Compound  Symmetry  System  Theory  Remark  Result
(0001)-oriented CuGeSbTe surface  R-3m  -  ML-r²SCAN+rVV10  -  surface energy 0.25 J/m²
amorphous W–Si–C (44 at.% W, 52 at.% Si and 4 at.% C, 2.203 g/cc)  -  -  ML-r2SCAN  a learned potential made the glass  static dielectric constant 17.7
amorphous Sn67In21Co12 oxide  -  -  ML-r²SCAN with HSE06's shift  a learned potential made the glass; this method failed a lab check  predicted Tauc gap 2.27 eV
TlCu$_{2}$LuS$_{4}$  Ama2  -  ML-HSE06  -  predicted band gap 1.40 eV
Sr5Sc6O14  Cmc21  -  ML-r2SCAN  -  predicted band gap 3.90 eV
Sb  R-3m  dilute Zr impurity  ML-r²SCAN+rVV10  -  heat of solution from its element 0.27 eV
Mg3Pt6Al2Sb  I4/mmm  (001) surface  an ML model of the study of adsorption in HSE06+D4 (starting from r²SCAN's structures)  -  adsorption energy of C by HSE06+D4 4.40 eV
(110)-oriented BaGeP$_{2}$ surface  I-42d  from the bulk band edges  ML-r2SCAN  -  ionization potential 3.73 eV
InNbB$_{2}$O$_{6}$  Pmn2$_{1}$  -  ML-HSE06  -  electronic permittivity 3.71
Mg4P6N12S  I-43m  Pd on N's site  ML-HSE06  further charges may be stable  transition level above valence band (+1/0) 2.27 eV
YPTe  Pnma  point defect V$_\text{Y}^{×}$, μ_Y at the Y-rich limit  ML-r2SCAN  -  formation energy 6.15 eV
LaLuO$_{3}$/NaSbO$_{3}$ heterostructure grown on PrScO$_{3}$(001)  -  -  an ML model of a dielectric-dependent hybrid + spin-orbit coupling  this method failed a lab check  hole barrier from the first layer into the second 0.93 eV